Estimated by a model fitted to DFT

At the ML-predicted r2SCAN+rVV10 level, orthorhombic dicobalt silicide (101)/cubic MgAg(110) shows a W$_{sep}$ of 2.8 J m⁻².

At the ML-predicted r2SCAN+rVV10 level, C2/m Ni3Sn4(001) on Pm-3m BaNbO3(100) shows a W$_{sep}$ of 1.6 J m⁻².

At the ML-predicted r2SCAN+rVV10 level, P63/mmc Nb2AlC(10-10) on P42/mnm TiO2(100) (remark: this method failed a lab check: work of separation) shows a W$_{sep}$ of 1.5 J m⁻².

According to ML-predicted r2SCAN+rVV10, hexagonal Ti$_{2}$AlC(0001)/rhombohedral Ca$_{2}$AsI(0001) (remark: this method failed a lab check: work of separation) has a W$_{sep}$ of 0.9 J m⁻².

At the ML-predicted r2SCAN+rVV10 level, fcc copper(110)/rock-salt terbium nitride (100) (remark: this method failed a lab check: work of separation) shows a W$_{sep}$ of 1.8 J m⁻².

According to ML-predicted r2SCAN+rVV10, tetragonal tantalum arsenide (101)/cubic lanthanum tristannide (111) has a W$_{sep}$ of 2 J m⁻².

According to ML-predicted r2SCAN+rVV10, L21 Co$_{2}$FeSi(110)/orthorhombic lanthanum gallate (100) (remark: this method failed a lab check: work of separation) has a W$_{sep}$ of 2 J m⁻².

According to ML-predicted r2SCAN+rVV10, tin selenide (010) [Cmcm]/cubic strontium sulfide (100) has a W$_{sep}$ of 0.6 J m⁻².

At the ML-predicted r2SCAN+rVV10 level, I4/mmm Pt2Si(112) on Cmcm ScSi(010) shows a W$_{sep}$ of 3.2 J m⁻².

At the ML-predicted r2SCAN+rVV10 level, a hafnium(0001)/bixbyite-structured indium oxide (110) stack (remark: this method failed a lab check: a work of adhesion's change between two substrates) shows a W$_{sep}$ of 4 J m⁻².

According to ML-predicted r2SCAN+rVV10, C49 zirconium disilicide (021)/cubic lanthanum(100) has a W$_{sep}$ of 2.8 J m⁻².

According to ML-predicted r2SCAN+rVV10, Pm-3m VRh3(100) on I-42d MgSiAs2(001) (remark: this method failed a lab check: work of separation) has a W$_{sep}$ of 3.3 J m⁻².

At the ML-predicted r2SCAN+rVV10 level, hexagonal magnesium(10$\bar{1}$1)/tetragonal indium bismuthide (102) shows a W$_{sep}$ of 0.9 J m⁻².

At the ML-predicted r2SCAN+rVV10 level, body-centered tetragonal indium(001)/orthorhombic LiC(011) (remark: this method failed a lab check: work of separation) shows a W$_{sep}$ of 0.5 J m⁻².

According to ML-predicted r2SCAN+rVV10, trigonal titanium diselenide (0001)/cubic Pd$_{13}$Te$_{3}$(111) has a W$_{sep}$ of 1.3 J m⁻².

According to ML-predicted r2SCAN+rVV10, hexagonal niobium disilicide (0001)/rhombohedral TlErS$_{2}$(0001) (remark: this method failed a lab check: work of separation) has a W$_{sep}$ of 0.6 J m⁻².

At the ML-predicted r2SCAN+rVV10 level, Pm-3n Nb3Pt(111) on P63/mmc Tl(0001) shows a W$_{sep}$ of 2.1 J m⁻².

According to ML-predicted r2SCAN+rVV10, hexagonal holmium(0001)/tetragonal tungsten monoboride (001) has a W$_{sep}$ of 3.8 J m⁻².

According to ML-predicted r2SCAN+rVV10, Fm-3m Pt(100) on Pm-3m LaPb3(110) has a W$_{sep}$ of 3.4 J m⁻².

According to ML-predicted r2SCAN+rVV10, cubic magnesium germanide (110)/antiperovskite Na$_{3}$OCl(110) has a W$_{sep}$ of 1 J m⁻².

At the ML-predicted r2SCAN+rVV10 level, P213 ZrOS(110) on P-4m2 AlGaAs2(112) [zincblende (110)] shows a W$_{sep}$ of 1.4 J m⁻².

At the ML-predicted r2SCAN+rVV10 level, Ga(010) on BaF2(110) (fluorite structure) (remark: this method failed a lab check: a work of adhesion's change between two substrates) shows a W$_{sep}$ of 0.4 J m⁻².

At the ML-predicted r2SCAN+rVV10 level, 1T-PdTe$_{2}$(0001)/tetragonal AgLaOS(001) (remark: this method failed a lab check: work of separation) shows a W$_{sep}$ of 1 J m⁻².

At the ML-predicted r2SCAN+rVV10 level, P6/mmm VB2(10-12) on I-42d MgSiAs2(101) (remark: this method failed a lab check: work of separation) shows a W$_{sep}$ of 2.4 J m⁻².

According to ML-predicted r2SCAN+rVV10, rhombohedral NaInSe$_{2}$(01$\bar{1}$2)/loellingite iron diarsenide (010) has a W$_{sep}$ of 0.6 J m⁻².

At the ML-predicted r2SCAN+rVV10 level, orthorhombic zirconium pentatelluride (010)/trigonal BaMg$_{2}$As$_{2}$(0001) (remark: this method failed a lab check: work of separation) shows a W$_{sep}$ of 0.3 J m⁻².

According to ML-predicted r2SCAN+rVV10, cubic lanthanum monosulfide (100)/hexagonal vanadium diboride (10$\bar{1}$2) has a W$_{sep}$ of 2.2 J m⁻².

According to ML-predicted r2SCAN+rVV10, cubic zinc sulfide (110)/β-Ba$_{2}$TiO$_{4}$(10$\bar{1}$) has a W$_{sep}$ of 0.9 J m⁻².

According to ML-predicted r2SCAN+rVV10, tetragonal niobium arsenide (001)/orthorhombic magnesium orthosilicate (100) (remark: this method failed a lab check: work of separation) has a W$_{sep}$ of 1.4 J m⁻².

According to ML-predicted r2SCAN+rVV10, cubic trivanadium silicide (110)/orthorhombic thorium diselenide (100) (remark: this method failed a lab check: work of separation) has a W$_{sep}$ of 2.2 J m⁻².

According to ML-predicted r2SCAN+rVV10, cubic PdCu$_{3}$(111)/rhombohedral gallium oxide (10$\bar{1}$1) (remark: this method failed a lab check: work of separation) has a W$_{sep}$ of 1.7 J m⁻².

According to ML-predicted r2SCAN+rVV10, β′-TaRu(101)/NaCl-type terbium monotelluride (100) has a W$_{sep}$ of 2 J m⁻².